ML estimates for materials that may not exist (not first-principles results)

amorphous TeTiZrOx (Te:Ti:Zr = 51:45:4) by ML-r²SCAN+rVV10 (remark: a learned potential made the glass) → per-atom formation energy -2.16 eV/atom
In34ZrBi33O [P1], (001) surface by ML-RPBE → OH adsorption energy using the revised PBE functional of Hammer, Hansen and Nørskov -0.08 eV